At the ML-r2SCAN+rVV10 with HSE06 band edges level, tetragonal LuPO₄(100) on cuprite Cu₂O(110) shows a valence band discontinuity ΔEv (positive if higher in LuPO₄) of -3.65 eV.